Estimated by a model fitted to DFT

We ran estimated r²SCAN+rVV10 on a film of orthorhombic FeAl3Si2(001) on tetragonal Sr3Ti2O7(001) (remark: this method failed a lab check: work of separation) and found that its work of separation is 1.49 J/m².
When C2/m Ni3Sn4(100) on I41/amd Sn(100) is calculated with estimated r²SCAN+rVV10, the work of separation is 2.05 J/m².
We ran estimated r²SCAN+rVV10 on a film of tetragonal tantalum arsenide (001) on rhombohedral indium borate (10-11) (remark: this method failed a lab check: work of separation) and found that its work of separation is 2.23 J/m².
We ran estimated r²SCAN+rVV10 on a film of tetragonal tetrapalladium sulfide (001) on hafnium oxide (010) (Pbca) (remark: this method failed a lab check: work of separation) and found that its work of separation is 1.67 J/m².